Approximate values from a learned model for possibly hypothetical materials (not calculations):

amorphous Ga44Al28Zn28 oxide | ML-r2SCAN+rVV10 (remark: a learned potential made the glass) | formation energy per atom: -2.25 eV/atom
non-crystalline TiO2–B2O3–Al2O3–GeO2 (52.3 mol% TiO2, 17.4 mol% B2O3, 16.8 mol% Al2O3, 13.4 mol% GeO2) | ML-r2SCAN+rVV10 (remark: a learned potential made the glass) | formation energy per atom: -2.90 eV/atom
non-crystalline P2O5–CaO–TeO2 (27.4 mol% P2O5, 36.9 mol% CaO, 35.7 mol% TeO2) | ML-r2SCAN+rVV10 (remark: a learned potential made the glass) | formation energy per atom: -2.31 eV/atom
non-crystalline Si23As6Te71 (at.%) | ML-r2SCAN+rVV10 (remark: a learned potential made the glass) | formation energy per atom: 0.05 eV/atom